Machine-learning estimates, not calculations

- monoclinic HfO2, extra N atom between lattice sites and one N atom in an interstitial position on neighbouring sites: ML-predicted HSE06 binding energy (positive if they attract) (Fermi level at the host's own trapped hole's level) -1.76 eV
- 3C-SiC, Ga on the C sublattice immediately neighbouring an extra C atom between lattice sites: surrogate HSE06 binding energy in the neutral charge state 1.79 eV